Cu3Au(111)/olivine-type Mg2SiO4(100) was studied in ML-r2SCAN+rVV10 (remark: this method failed a lab check), where its interfacial work of separation equals 0.91 J m⁻².